- cubic ScY₂Sn in Fm3̄m, cubic: ML-DFT-PBEsol resistivity ρ at 300 K 77 micro-ohm cm
- CsCl4Ge5 in Cmcm: ML-DFT (r2SCAN) formation energy from the elements -0.76 eV atom⁻¹
- tetragonal SrCa₃Al₃BO₁₀ in I4̄, tetragonal: ML-hybrid DFT (HSE06) high-frequency dielectric constant ε_∞ 2.87
- orthorhombic Ca₇Zr₇SO₂₂ in Cmcm, orthorhombic, (130) face, from the bulk band edges: ML-DFT (r2SCAN) ionization energy 3.84 eV
- monoclinic NaH₂PO₄ in P2₁/c, monoclinic: ML-hybrid DFT (HSE06) predicted energy band gap 7.37 eV
- interface of InGaAs (In content 56.25%) with In₀.₈₇₅Ga₀.₁₂₅As₀.₉₃₇₅P₀.₀₆₂₅ grown on GaAs(001): ML-HSE06 + SOC (remark: this method failed a lab check) barrier height for electrons going from In₀.₅₆₂₅Ga₀.₄₃₇₅As to In₀.₈₇₅Ga₀.₁₂₅As₀.₉₃₇₅P₀.₀₆₂₅ -0.14 eV
- amorphous Mg64S23Sr13 oxide: ML-hybrid DFT (HSE06) (remark: a learned potential made the glass) predicted E_g including tail states 5.06 eV
- triclinic MgSr₂Mn₃O₈ in P1, triclinic: ML-r²SCAN+U bulk elastic modulus 133 GPa
- orthorhombic CsO(010)/tetragonal Ga₂Te₅(100) heterojunction, fit 2: ML-r²SCAN+rVV10 with HSE06 band edges barrier height for holes going from CsO to Ga₂Te₅ 0.50 eV
- orthorhombic Lu₂Hf₄Rh₃C₃ in Cmcm, orthorhombic, (113) face: ML-DFT (r2SCAN) work function Φ 3.77 eV
- Ca3Pd4Ge4 in Immm, (010) surface: ML-DFT (r2SCAN) DFT-r2SCAN NH₃ adsorption energy -0.92 eV
- TiN(001)/BaF₂(110) (fluorite type): ML-r²SCAN+rVV10 with HSE06 band edges electron injection barrier 1.92 eV
- Mo on InGaP2(110): ML-DFT (r2SCAN) interface energy 0.98 J/m^2
- triclinic CaBaN₃O₉·3H₂O in P1̄, triclinic: ML-hybrid DFT (HSE06) predicted energy band gap 4.00 eV
- interface of β-(Al₀.₆₂₅Ga₀.₃₇₅)₂O₃ with β-(In₀.₁₂₅Ga₀.₈₇₅)₂O₃ grown on β-Al₀.₂₅In₀.₅Ga₁.₂₅O₃(010): an ML model of a dielectric-dependent hybrid + SOC (remark: this method failed a lab check) barrier height for electrons going from β-Al₁.₂₅Ga₀.₇₅O₃ to β-In₀.₂₅Ga₁.₇₅O₃ -1.34 eV
- orthorhombic TiCu₅PtO₇ in Ama2, orthorhombic: ML-r²SCAN+U (remark: without LO-TO splitting) highest Γ-point phonon frequency 719 1/cm
- glassy Bi₄₂Te₄₆S₁₂: ML-r²SCAN+rVV10 (remark: a learned potential made the glass) Young's modulus 23.0 GPa
- orthorhombic Ba₄La₄Hf₂PdPt₄ in Pnma, orthorhombic: ML-r²SCAN+rVV10 formation energy from the elements -0.70 eV atom⁻¹
- tetragonal Fr₂SeBr₄Cl₂ in I4/mmm, tetragonal: ML-r²SCAN+rVV10 hole mass 1.60 m_0
- CaAu3Ga3 in P21/m: ML-DFT-PBEsol predicted energy band gap 0.00 eV
- 1L WSSe (S side down) supported on IrTe₂: ML-r²SCAN+rVV10 with HSE06 band edges (remark: this method failed a lab check) electron injection barrier 0.85 eV
- interface of ZnSTe (Te content 81.25%) with AlSb grown on GaAs(001): ML-HSE06 + SOC (remark: this method failed a lab check) barrier height for holes going from ZnS₀.₁₈₇₅Te₀.₈₁₂₅ to AlSb -0.65 eV
- N in Ti at 900 K: ML-DFT (r2SCAN) free energy of solute segregation to grain boundaries -0.04 eV
- cubic CsCl(100) deposited on distorted antiperovskite Ca₃AsN(100): ML-r²SCAN+rVV10 (remark: this method failed a lab check) work of separation 0.58 J/m^2